Approximate values: calculated results with some random noise added.

Result for a Σ3(112) tungsten grain boundary with oxygen segregated to interstitial site 1, approximate r2SCAN (Ansatz, on a learned potential's structure, mesh ang: 32) level, E<sub>seg</sub> per defect: -1.6 eV.
The approximate DFT (r2SCAN) functional places the E<sub>seg</sub> per defect for the Si-doped Ir Σ3(111) GB (substitution at the open site, 2-fold cell) at about -0.60 eV.
Result for the second form of the Σ11(332) GB in rhodium with an interstitial sulfur impurity in cavity 1 (2-fold simulation cell), approximate DFT (r2SCAN) level, E<sub>seg</sub> per defect: -2.70 eV.
We report the approximate r2SCAN (Ansatz, on a learned potential's structure, coarse mesh) E<sub>seg</sub> per defect for a (11-22) grain boundary in Ru with interstitial O at site 3 as 0.0 eV.
At the approximate r2SCAN (Ansatz, on a learned potential's structure, mesh ang: 32) level, the E<sub>seg</sub> per defect for the Cu Σ7(123) GB with interstitial C at site 1 and substitutional C at the compressed site is about -1.33 eV.
Applied to a (21-30) grain boundary in Ru with interstitial O at site 1, approximate LDA (VASP, on a learned potential's structure, mesh ang: 32) gives the E<sub>seg</sub> per defect as -2.47 eV.
With the approximate r2SCAN (VASP, on a learned potential's structure, coarse mesh) functional, the E<sub>seg</sub> per defect for a Σ = 5 (210) grain boundary in iridium with a substitutional S solute occupying the roomy site works out to about -2.6 eV.
With the approximate r2SCAN (VASP, on a learned potential's structure, coarse mesh) functional, the E<sub>seg</sub> per defect for a (10-14) grain boundary in Ru, second form, with its roomy atom taken out works out to about -0.67 eV.
Our approximate LDA (VASP, on a learned potential's structure, mesh ang: 32) estimate of the E<sub>seg</sub> per defect for a (11-24) grain boundary in Ru with O in hole 2 is -1.61 eV.
According to approximate r2SCAN (Ansatz, relaxing), the E<sub>seg</sub> per defect for the second structural variant of the Σ3(112) Cu boundary decorated with S in interstitial position 1 equals -1.2 eV.
The approximate DFT (r2SCAN) value of the E<sub>seg</sub> per defect for the Cu Σ3(112) GB with two C interstitials (sites 1 and 2) is -0.13 eV.
Note that the approximate DFT (r2SCAN) E<sub>seg</sub> per defect for a (10-15) grain boundary in ruthenium where O occupies void 2, S replaces the host atom at the spacious site and C replaces the one at the compressed site is about -1.32 eV.
Next is a Σ11(113) boundary in Rh with one N interstitial (site 1) per 2-fold supercell, where approximate r2SCAN (VASP, on a learned potential's structure, cutoff ev: 450, mesh ang: 32, semicore: True) puts the E<sub>seg</sub> per defect at about -0.27 eV.
